GaVSi7O18 [P1, #1]; ML-r2SCAN+rVV10; formation energy: -2.88 eV atom⁻¹
NaSr2Li2Gd3O10 [C2/m, #12]; ML-r²SCAN; formation energy: -2.70 eV atom⁻¹